Estimates for ideal, clean interfaces

## Cu3VS4(110) [P-43m] deposited on YScO3(100) [Pnma]
ML-estimated r2SCAN+rVV10 results
work of separation per unit area: 1.11 J/m^2

## V6Si5(010) [Ibam] deposited on RuB2(001) [Pmmn]
ML-estimated r2SCAN+rVV10 results
work of separation per unit area: 3.86 J/m^2

## I4/m Nb5Te4(100) on Cmcm TaB(001)
ML-estimated r2SCAN+rVV10 results
work of separation per unit area: 1.5 J/m^2

## Cr(110) on B-ended MoB2(0001) (rhombohedral MoB2 structure)
ML-estimated r2SCAN+rVV10 results
remark: this method has passed no lab check, and failed one on pairs that react
interface separation energy: 4.84 J/m^2

## Dy(0001) [P63/mmc] deposited on ZrH2(101) [I4/mmm]
ML-estimated r2SCAN+rVV10 results
work of separation per unit area: 2.24 J/m^2

## TaO2(101) [P42/mnm] deposited on Be(10-10) [P63/mmc]
ML-estimated r2SCAN+rVV10 results
work of separation per unit area: 2.23 J/m^2

## Ni3Ge(100) [Pm-3m] deposited on SiO2(100) [I-42d]
ML-estimated r2SCAN+rVV10 results
remark: this method failed a lab check: work of separation
work of separation per unit area: 2.33 J/m^2

## RbCl(100) [Fm-3m] deposited on Mg3NF3(100) [Pm-3m]
ML-estimated r2SCAN+rVV10 results
work of separation per unit area: 0.39 J/m^2

## PtCoO2(0001) [R-3m] deposited on HfO2(110) [Pca21]
ML-estimated r2SCAN+rVV10 results
remark: this method failed a lab check: work of separation
work of separation per unit area: 3.37 J/m^2

## Si(110) [Fd-3m] deposited on TlF(001) [Pbcm]
ML-estimated r2SCAN+rVV10 results
work of separation per unit area: 1.11 J/m^2

## CoSn2(101) [I4/mcm] deposited on TmMg(110) [Pm-3m]
ML-estimated r2SCAN+rVV10 results
work of separation per unit area: 2.4 J/m^2

## MnPd(101) [P4/mmm] deposited on FeB(001) [Pnma]
ML-estimated r2SCAN+rVV10 results
work of separation per unit area: 3.15 J/m^2

## PdF4(100) [Fdd2] deposited on AgScO2(0001) [R-3m]
ML-estimated r2SCAN+rVV10 results
work of separation per unit area: 1.91 J/m^2

## NiMnSb(110) [F-43m] deposited on Sr2Nb2O7(010) [Cmc21]
ML-estimated r2SCAN+rVV10 results
remark: this method failed a lab check: work of separation
work of separation per unit area: 1.34 J/m^2

## Hf3AlN(001) [Cmcm] deposited on PdCoO2(01-12) [R-3m]
ML-estimated r2SCAN+rVV10 results
work of separation per unit area: 3.73 J/m^2

## RhSi(111) [P213] deposited on La2O3(0001) [P-3m1]
ML-estimated r2SCAN+rVV10 results
remark: this method failed a lab check: work of separation
work of separation per unit area: 1.73 J/m^2